Estimates for ideal, clean interfaces

At the surrogate r²SCAN+rVV10 level, a monoclinic Lu<sub>2</sub>WO<sub>6</sub>(001)/monoclinic InTaO<sub>4</sub>(110) junction shows a work of separation W<sub>sep</sub> of 2.66 J/m2.